crystal & symmetry & system & theory & remark & result \\
\hline
SrSnSe2 & R-3m & at 300 K & ML-DFT-r2SCAN & - & median lifetime (heat carriers) 2.6 ps \\
AgCuIn2Se4 & I-42m & - & ML-DFT-r2SCAN & - & largest shear d 6 pC/N \\
a-Ta0.71Mg0.17Ge0.12O2.19 & - & - & ML-r²SCAN with HSE06's shift & a learned potential made the glass; this method failed a lab check & refractive index at 633 nm 2.01 \\
Ba2Rh4Zn2Ir & I4/mmm & - & ML-DFT-r2SCAN & - & absorption of a small sphere in water (400 to 700 nm) 17 μm²/μm³ \\